Estimated by a model fitted to DFT

- o-HfO2 (Pca21), Mg on the Hf sublattice in the first coordination shell of Be occupying one Hf site: ML-predicted HSE06 (remark: shallow levels aren't counted) location of ε(0/-1) above the valence band edge 1.55 eV